Machine-learning estimates, not calculations

[ML-predicted HSE06] corundum (Al2O3), Hf occupying one Al site directly beside the Be-on-Al substitution: binding energy for all-neutral constituents = 6.43 eV
[ML-HSE06] 2H-MoS2 (space group P63/mmc), C at an interstitial site in the first coordination shell of substitutional O on the S site: binding energy (positive if they attract) (Fermi level at mid-gap) = 0.86 eV
[ML-HSE06] polar orthorhombic HfO2, nearest-neighbour pair of F at an interstitial site and the Re-on-Hf substitution: binding energy (positive if they attract) (Re_Hf(-4) + F_i(-1) → Re_Hf–F_i(-5)) = -0.19 eV
[estimated r2SCAN] zinc-blende GaAs, interstitial S atom with charge +2: migration barrier = 1.07 eV
[estimated HSE06] cubic Y2O3 (space group Ia-3), complex of K in place of one Y atom and a N_O substitution (remark: shallow levels aren't counted): location of ε(0/-2) above the valence band edge = 2.63 eV
[ML-predicted r2SCAN] rutile SnO2, I_O bound to a nearest-neighbour O vacancy with charge +1: migration barrier = 3.11 eV
[estimated HSE06] 4H-SiC, As_Si-Na_i complex: binding energy (positive if they attract) (Fermi level at the conduction band's bottom) = 0.35 eV
[ML-predicted HSE06] cubic diamond (C), interstitial C next to interstitial K: energy gain upon C_i(-1) + K_i(+1) → C_i–K_i(0) = 3.15 eV
[ML-HSE06] MgO (space group Fm-3m), interstitial Cu next to interstitial Na (remark: shallow levels aren't counted): ε(+2/0) referenced to the valence band edge = 5.32 eV
[ML-estimated HSE06] 2H-WS2 (space group P63/mmc), Ta_W-Ni_i complex: binding energy (positive if they attract) (Ta_W(-1) + Ni_i(0) → Ta_W–Ni_i(-1)) = 0.09 eV
[estimated HSE06] wurtzite GaN, F at a N site paired with Nb substituting for Ga: binding energy of the +2 complex = 0.51 eV
[ML-estimated HSE06] beta-Ga2O3, complex of an As_O substitution and a Cl_i interstitial: binding energy of the complex formed via As_O(+5) + Cl_i(+1) → As_O–Cl_i(+6) = -0.69 eV
[ML-predicted HSE06] diamond cubic Si, 1NN complex of Cl at an interstitial site with a single Pd atom replacing Si (remark: shallow levels aren't counted): depth of the 0/-1 level below the CBM = 0.16 eV
[ML-HSE06] bixbyite In2O3 (space group Ia-3), I occupying one O site in the first coordination shell of a single F atom replacing O (remark: shallow levels aren't counted): ε(+4/+2) − E_V = 0.28 eV
[ML-estimated HSE06] zinc-blende SiGe, P on the Si site paired with a Na atom at an interstitial site, an ordered alloy (remark: shallow levels aren't counted): ε(+2/0) referenced to the valence band edge = 0.82 eV
[surrogate HSE06] zinc-blende GaP, Li substituting for Ga paired with O in place of one P atom (remark: shallow levels aren't counted): E(0/-1) − E_VBM = 0.2 eV
[ML-estimated HSE06] α-Ge, Be_i defect and B occupying one Ge site side by side: charge-conserving binding energy for B_Ge(-1) + Be_i(0) → B_Ge–Be_i(-1) = 0.42 eV
[estimated HSE06] h-BN (space group P63/mmc), C on N's site next to Re on B's site: E_B (neutral) = 3.07 eV
[ML-HSE06] hafnon (HfSiO4), Mg_Si-Na_Hf complex: binding energy (positive if they attract) (Fermi level at mid-gap) = -2.04 eV
[estimated r2SCAN] GaSb (space group F-43m), vacancy-mediated Ta_Ga (V_Ga partner) [-2], zinc-blende: kinetic barrier to long-range diffusion = 1.82 eV
[ML-predicted HSE06] monoclinic ZrO2, single S atom replacing O adjacent to a single Cl atom replacing O: complex binding energy, Cl_O(+1) + S_O(+2) → Cl_O–S_O(+3) = 0.27 eV
[surrogate HSE06] wurtzite BeO, complex of substitutional B on the Be sublattice and N at an O site (remark: shallow levels aren't counted): transition level below conduction band (+1/0) = 8.29 eV
[ML-HSE06] Hf0.5Zr0.5O2 in hafnia's polar orthorhombic form, with Hf and Zr in alternate (001) planes, Ag_Zr-W_Hf complex (remark: shallow levels aren't counted): -4/-5 thermodynamic level (from VBM) = 5.35 eV
[surrogate HSE06] wurtzite AlN, Fe on Al's site next to Ge on Al's site: binding energy evaluated at the conduction band's bottom = -0.07 eV